Surrogate-model predictions

Crystal, Symmetry, Case, Theory, Result
wurtzite AlN, P63mc, vacancy of Al next to interstitial Fe, ML-estimated HSE06, binding energy for v_Al(-1) + Fe_i(+1) → v_Al–Fe_i(0) 4.13 eV
rutile GeO2, -, In on Ge's site next to La on Ge's site, estimated HSE06, binding energy of the pair in charge state -1 0.24 eV